Estimates, from a fitted model

Columns: ML-estimated Debye characteristic temperature [K]; ML-estimated atomic volume [Å³]
MnAl₂: 527, 14.20
Lu₂Tl₂Sn₂Ir₄Pd: 225, 19.12
ZrRu₁.₃₃Si₀.₀₄Sn₀.₉₆: 319, 17.88
I4/mcm Pb1.5Bi0.5Pd: 158, 23.8
Al₂Rh₁₅S₁₅: 335, 15.65
ZnAlCuSe₃: 269, 21.9
Zr₄Pt₂O: 204, 17.22
P3̄m1 Fe₀.₁₂Pd₀.₈₈Te₂: 209, 24.0
LaMgPO: 405, 19.16
Gd2CO5: 387, 12.41
Gd₂Pt₃In₄: 200, 21.3
K12NaCd3Cl19: 207, 28.2
Al₀.₈Sn₀.₂: 312, 19.07
Fm-3m Al8Co17Cr17Ir8Fe17Ni33: 421, 11.93
ZrCd: 261, 21.5
Zr₃GeC₂: 560, 15.05
B₆CrLa₂: 636, 11.96
La₂Co₁₅.₅Ti₁.₅: 331, 13.86
KFeAs: 242, 23.4
Mn₂.₆₆Rh₅Si₀.₀₈B₁.₉₂: 358, 12.26
SrSi3Ir: 338, 18.07
Ni₆W₆Sb: 361, 13.49
Nb₀.₇₅Ta₀.₂₅: 257, 18.09
Hf₃SiC₂: 461, 14.26
LuNi2Sn0.04B2C0.96: 381, 10.63
TaSrS₂: 309, 20.3
Ni₀.₉₂Cr₀.₀₈: 461, 10.97
Eu₃Fe₂Pb₁₅: 122, 28.1
Fe0.04Ru1.96CrSn: 419, 14.69
P6₃/mmc Cd₀.₆₄Mg₀.₃₆: 223, 21.2
YMo₂Si₂C: 447, 15.24
MgSi₂(BO₄)₂: 807, 10.00